glassy Te-P-Se-In (27 at.% P, 22 at.% Se and 20 at.% In, balance Te) was studied in ML-r2SCAN with HSE06's shift (remark: a learned potential made the glass; this method failed a lab check), where its estimated E$_{Tauc}$ equals 0.98 eV. CuMo(CO3)2 [C2/m] was studied in ML-r2SCAN+U, where its K$_0$ equals 62 GPa. amorphous Ga62In18Sn12Zn8 oxide was studied in ML-r2SCAN+rVV10 (remark: a learned potential made the glass), where its ρ equals 5.82 g/cm³. The (110) facet of Y$_6$Mg$_5$Si$_4$ (yttrium magnesium silicide) [Immm] was studied in ML-DFT-r2SCAN, where its r2SCAN-calculated adsorption energy E$_{ads}$ for HCOO equals -3.88 eV. Within ML-HSE06, on the structure from r2SCAN+U, Mn$_5$Ge$_3$Mo$_{18}$O$_{32}$ [P$\bar{1}$] is found to have a high-frequency dielectric constant of 6.38. Within ML-DFT-r2SCAN, intermetallic Mg$_{12}$Ti$_{18}$Bi$_{10}$Pt$_5$ [P$\bar{6}$2m] is found to have a shear modulus of 38.5 GPa. Cr (110) deposited on V-terminated aluminium diboride-type VB$_2$ (0001) was studied in ML-r2SCAN+rVV10 (remark: this method failed a lab check), where its ideal work of separation equals 5.04 J m-2. the hexagonal Si$_3$N$_4$ (10$\bar{1}$0)/cubic AlP (110) interface was studied in ML-r2SCAN+rVV10 with HSE06 band edges, where its valence band lineup (Si$_3$N$_4$ measured from AlP) equals -0.84 eV. The (103) surface of Ra4Bi2S [I4/mmm] (from the bulk band edges) was studied in ML-r2SCAN+rVV10, where its ionization energy equals 2.31 eV. MgPtMoO$_6$ (magnesium platinum molybdenum oxide) [P312] was studied in ML-DFT-HSE06, where its estimated bandgap equals 2.39 eV. Within ML-DFT-r2SCAN, glassy Se-S-As (15 at.% S and 14 at.% As, balance Se) (remark: a learned potential made the glass) is found to have a static dielectric constant of 8.3. Within ML-r2SCAN with HSE06's shift, amorphous As25Sb24Se51 (remark: a learned potential made the glass; this method failed a lab check) is found to have an estimated E$_{Tauc}$ of 1.26 eV. Within ML-DFT-r2SCAN, Na$_4$MgSi$_2$Se$_6$ [C2] is found to have a shear modulus of 19.6 GPa. Within ML-DFT-r2SCAN, Ta$_2$SiBi [P6$_3$/mmc] is found to have an electron-phonon resistivity at 300 K of 27.8 uOhm cm. Within ML-DFT-r2SCAN, Si$_2$CO$_2$ [I4$_1$/amd] is found to have an electronic dielectric permittivity ε$_{el}$ (r2SCAN meta-GGA) of 3.68. Within ML-DFT-r2SCAN, the (010) surface of Au8Sn3 [C2/m] is found to have an adsorption energy E$_{ads}$ of O at the r2SCAN level of 1.38 eV. LaZnGeF [P4/nmm] was studied in ML-DFT-HSE06, where its estimated bandgap equals 0.00 eV. AuSbS3 [P31m] was studied in ML-r2SCAN and r2SCAN+rVV10, where its high-frequency dielectric constant equals 12.1. monolayer PdSe2 on Rh(110) was studied in ML-r2SCAN+rVV10, where its unrelaxed work of separation W$_{sep}$ equals 3.03 J m-2. TlCa3Sb2F3 [Pbcm] was studied in ML-r2SCAN+rVV10, where its conduction-band effective mass equals 0.39 m_0. Within ML-r2SCAN+rVV10 with HSE06 band edges, Fm-3m BaSe(100) on P-3m1 SrMg2Bi2(0001) is found to have a valence band lineup (BaSe measured from SrMg$_2$Bi$_2$) of -2.36 eV. hexagonal YGa$_2$ (0001) on top of tetragonal Hf$_2$Si (101) was studied in ML-r2SCAN+rVV10 (remark: this method failed a lab check), where its ideal work of separation equals 3.14 J m-2. monoclinic ZnWO$_4$ (111) on top of trigonal SiO$_2$ (01$\bar{1}$1) was studied in ML-r2SCAN+rVV10 (remark: this method failed a lab check), where its ideal work of separation equals 1.76 J m-2. Within ML-r2SCAN with HSE06 band edges, Cu on Be's site in Be2Ge2Sb2AsP [P-1] (in the growth that favours it most) (remark: further charges may be stable) is found to have a formation energy with the Fermi level at midgap of 0.42 eV.